Machine-learning estimates, not calculations

Fm-3m Ir(111) on I41/a SrMoO4(101) / ML-r2SCAN+rVV10 (remark: this method failed a lab check: work of separation) / ideal work of separation: 0.73 J m-2
tetragonal Ti5Si4 (001)/cubic TiIr3 (111) stack / ML-r2SCAN+rVV10 / ideal work of separation: 4.38 J m-2
tetragonal CuBSe2 (101)/monoclinic HfZrO4 (102) [ferroelectric hafnia (210)] stack / ML-r2SCAN+rVV10 / ideal work of separation: 1.23 J m-2
film of Pt3Sn (111) on Ga2O3 (100) (β-gallia type) / ML-r2SCAN+rVV10 (remark: this method failed a lab check: a work of adhesion's change between two substrates) / ideal work of separation: 0.7 J m-2
film of Al (001) on TiO2 (110) (brookite type) / ML-r2SCAN+rVV10 (remark: this method failed a lab check: a work of adhesion's change between two substrates) / ideal work of separation: 1.14 J m-2
film of Nb (110) on FeB-type TiSi (001) / ML-r2SCAN+rVV10 (remark: this method has passed no lab check, and failed one on pairs that react) / ideal work of separation: 3.69 J m-2
hexagonal YCu5 (10-10)/tetragonal ZrAl3 (001) stack / ML-r2SCAN+rVV10 / ideal work of separation: 3 J m-2
Na(110) on PbO(001) (litharge structure) / ML-r2SCAN+rVV10 (remark: this method failed a lab check: a work of adhesion's change between two substrates) / ideal work of separation: 0.31 J m-2
tetragonal Ti2N (110)/orthorhombic GeS (100) stack / ML-r2SCAN+rVV10 (remark: this method failed a lab check: work of separation) / ideal work of separation: 3.3 J m-2
C15 LuIr2 (111)/tetragonal GeO2 (101) stack / ML-r2SCAN+rVV10 (remark: this method failed a lab check: work of separation) / ideal work of separation: 3.54 J m-2
cubic CdS (111)A/cubic CuI (111)B stack / ML-r2SCAN+rVV10 / ideal work of separation: 0.9 J m-2
monoclinic MgV2O6 (10-1)/monoclinic In2Ge2O7 (010) stack / ML-r2SCAN+rVV10 / ideal work of separation: 0.8 J m-2
film of Pd (111) on olivine-type BeAl2O4 (101) / ML-r2SCAN+rVV10 (remark: this method failed a lab check: a work of adhesion's change between two substrates) / ideal work of separation: 1.38 J m-2
film of Nb (110) on GeO2 (0001) (quartz type) / ML-r2SCAN+rVV10 (remark: this method failed a lab check: a work of adhesion's change between two substrates) / ideal work of separation: 2.06 J m-2
γ′-Cu3Al (100)/rhombohedral RbLuS2 (10-14) stack / ML-r2SCAN+rVV10 (remark: this method failed a lab check: work of separation) / ideal work of separation: 0.7 J m-2
cubic ZrRu (110)/cubic ZrMo2 (110) stack / ML-r2SCAN+rVV10 / ideal work of separation: 3.99 J m-2
Td-TaIrTe4 (001)/α-SrTa2O6 (101) stack / ML-r2SCAN+rVV10 (remark: this method failed a lab check: work of separation) / ideal work of separation: 0.43 J m-2
cubic Laves phase PrPt2 (100)/NaCl-type NdTe (100) stack / ML-r2SCAN+rVV10 / ideal work of separation: 1.8 J m-2
tetragonal Mo3B2 (110)/cubic ZnSe2 (110) stack / ML-r2SCAN+rVV10 (remark: this method failed a lab check: work of separation) / ideal work of separation: 3.44 J m-2
tetragonal Pd4S (110)/tetragonal ZnSiAs2 (100) stack / ML-r2SCAN+rVV10 (remark: this method failed a lab check: work of separation) / ideal work of separation: 2.55 J m-2
orthorhombic ZnGeN2 (010)/tetragonal ZrO2 (100) stack / ML-r2SCAN+rVV10 / ideal work of separation: 1.46 J m-2
chalcopyrite ZnSnSb2 (100)/tetragonal Cu2CdSiTe4 (001) stack / ML-r2SCAN+rVV10 / ideal work of separation: 0.52 J m-2
fcc Co (111)/orthorhombic Bi2S3 (100) stack / ML-r2SCAN+rVV10 (remark: this method failed a lab check: work of separation) / ideal work of separation: 1.73 J m-2
CsCl-type YbPd (110)/cubic GaSb (100) stack / ML-r2SCAN+rVV10 (remark: this method failed a lab check: work of separation) / ideal work of separation: 1.77 J m-2